Surrogate-model predictions:

compound	symmetry	system	theory	result
YCeB<sub>4</sub>(041) slab	Pbam	-	an ML model of the study of adsorption in HSE06+D4 (starting from r2SCAN's structures)	Cl* adsorption energy ΔE<sub>ads</sub> (hybrid DFT, HSE06+D4) -2.9 eV
Ba<sub>9</sub>Sn<sub>2</sub>I<sub>2</sub>O<sub>18</sub>	C2/c	-	ML-r2SCANh	total (electronic + ionic) dielectric constant 21
SrTiMoO6	P-31c	at 300 K	ML-r2SCAN meta-GGA	isotopically pure lattice thermal conductivity 2.6 W m⁻¹ K⁻¹
Zn<sub>3</sub>HfZr<sub>2</sub>N<sub>6</sub>	P31m	-	ML-r2SCANh	electronic part of the relative permittivity (ε<sub>el</sub>) 7.3